Q: What does ML-r2SCAN+U, with HSE06's ε∞ give for Sr4CuNiGe4O14 [P-421m]?
A: The static dielectric constant κ is 10.7.

Q: What does ML-r2SCAN and r2SCAN+rVV10 give for B2As [Fddd]?
A: The static dielectric constant κ is 7.8.

Task: estimate the ML-r2SCAN and r2SCAN+rVV10 result for P2Te2S [C2/m].
Answer: static dielectric constant κ 66

Q: What does ML-r2SCAN and r2SCAN+rVV10 give for Hg2ZnTe3 [Cc]?
A: The static dielectric constant κ is 18.3.

Q: What does ML-r2SCAN+U, with HSE06's ε∞ give for K2MgMnF6 [R3]?
A: The static dielectric constant κ is 7.8.

Q: What does ML-r2SCAN meta-GGA give for Hf2SiO6 [P-1]?
A: The static dielectric constant κ is 12.3.

Q: What does ML-r2SCAN meta-GGA give for Sr2Ca4Zn3P6 [P-1]?
A: The static dielectric constant κ is 18.1.

Task: estimate the ML-r2SCAN and r2SCAN+rVV10 result for GaSbTe [P2_1].
Answer: static dielectric constant κ 12.2

Q: What does ML-r2SCAN and r2SCAN+rVV10 give for ordered Mg0.5Zn0.5Te [R3m]?
A: The static dielectric constant κ is 8.8.

Q: What does ML-r2SCAN meta-GGA give for Na3Be2Si2AgO8 [Pc]?
A: The static dielectric constant κ is 7.1.

Task: estimate the ML-r2SCAN and HSE06 result for manganese(IV) selenite (Mn(SeO3)2) [Fmm2].
Answer: static dielectric constant κ 8.2

Task: estimate the ML-r2SCAN meta-GGA result for Cs2PdO2 [I4/mmm].
Answer: static dielectric constant κ 8.3

Task: estimate the ML-r2SCAN meta-GGA result for calcium tellurite (CaTeO3) [R3m].
Answer: static dielectric constant κ 8.2

Task: estimate the ML-r2SCAN+U and HSE06 result for Li7Tb7Zr2TiO20 [Pnma].
Answer: static dielectric constant κ 16.3

Task: estimate the ML-r2SCAN meta-GGA result for Hf29TiO32N18 [Cm].
Answer: static dielectric constant κ 20.6

Task: estimate the ML-r2SCAN and r2SCAN+rVV10 result for Rh3TeI7 [P3m1].
Answer: static dielectric constant κ 10.5

Task: estimate the ML-r2SCAN+U and HSE06 result for Sr3FeN3 [P-3m1].
Answer: static dielectric constant κ 15.0

Q: What does ML-r2SCAN meta-GGA give for ordered Ca2Mg0.5Zn0.5Ga2As2S3 [P2_1/c]?
A: The static dielectric constant κ is 16.1.

Task: estimate the ML-r2SCAN+U, with HSE06's ε∞ result for CoSnNb2O8 [R3].
Answer: static dielectric constant κ 24.9

Q: What does ML-r2SCAN+U and HSE06 give for FrBa2Mn5NbO14 [P2_1/m]?
A: The static dielectric constant κ is 14.6.

Q: What does ML-r2SCAN and r2SCAN+rVV10 give for Ca2Sr2Bi2O [I4/mmm]?
A: The static dielectric constant κ is 19.5.

Q: What does ML-r2SCAN meta-GGA give for Na4NF [I4_1/a]?
A: The static dielectric constant κ is 12.3.

Task: estimate the ML-r2SCAN meta-GGA result for sodalite (Na4Al3Si3O12Cl).
Answer: static dielectric constant κ 4.59

Task: estimate the ML-r2SCAN meta-GGA result for BaGeS3 [P2_12_12_1].
Answer: static dielectric constant κ 11.6